Surrogate-model predictions

4H-SiC (space group P63mc), interstitial Li next to interstitial Li
functional: surrogate hybrid DFT (HSE06)
remark: shallow levels aren't counted
(2+/0) charge transition level above the VBM: 2.33 eV

monoclinic hafnium(IV) oxide (space group #14), pair made of a tin dopant on a hafnium site and a molybdenum dopant on a hafnium site (Sn_{Hf}–Mo_{Hf})
functional: ML-predicted hybrid DFT (HSE06)
remark: shallow levels aren't counted
(2-/3-) charge transition level above the VBM: 5.02 eV